Machine-learning estimates, not calculations

{"compound": "monoclinic HfO2", "system": "Lu on Hf's site next to interstitial O", "method": "surrogate HSE06", "complex binding energy for total charge 0 [eV]": 0.61}
{"compound": "zinc-blende GaAs", "space_group": "F-43m", "system": "interstitial Na next to interstitial vanadium (V, which isn't a vacancy)", "method": "ML-estimated hybrid DFT (HSE06)", "binding energy (positive if they attract) (Fermi level at the conduction band's bottom) [eV]": 0.34}
{"compound": "zinc-blende InP", "system": "C on In's site next to Ga on P's site", "method": "surrogate HSE06", "association energy for C_In(+1) + Ga_P(+2) → C_In–Ga_P(+3) [eV]": 1.26}
{"compound": "zinc-blende AlAs", "space_group": "F-43m", "system": "complex of Cl on the As site and an Al vacancy", "method": "ML-HSE06", "binding energy (positive if they attract) (Fermi level at the conduction band's bottom) [eV]": 1.78}